Surrogate-model predictions

Within ML-predicted HSE06, a single Sc atom replacing Hf as a nearest neighbour of interstitial Co in HfZrO4 in Pc (an ordered alloy) (remark: shallow levels aren't counted) is found to have a +2/+1 level relative to the VBM of 1.72 eV. Arsenic migration by the vacancy mechanism in HfO2 in P21/c (monoclinic, on Hf's site, paired with a vacancy of Hf, charge -3) was studied in surrogate HSE06, where its migration energy equals 3.89 eV. Within ML-HSE06, a Be_C substitution paired with chlorine on the carbon site in 3C-SiC in F-43m is found to have a binding energy of the +2 complex of 1.83 eV. Within surrogate HSE06, a single Re atom replacing Zr with Al at a site normally held by Zr as its nearest neighbour in monoclinic ZrO2 (remark: shallow levels aren't counted) is found to have a transition level above valence band (+3/+2) of 0.33 eV. Hf occupying one Al site next to the Be-on-Al substitution in alpha-Al2O3 was studied in ML-predicted HSE06 (remark: shallow levels aren't counted), where its ε(+2/+1) − E_V equals 0.47 eV. A pair made of an As substitutional and a vanadium substitutional in cubic diamond (C) was studied in estimated HSE06, where its pairing energy (neutral pair from neutral constituents, positive if bound) equals 2.47 eV.